These calculated values have been blurred a little, so none is exact

Calculations on a nearest-neighbor Ti<sub>Al</sub>–Ca<sub>Al</sub> pair in alpha-Al<sub>2</sub>O<sub>3</sub> (R-3c) with approximate HSE06 yield a (0/+) charge transition level above the VBM of 0.34 eV.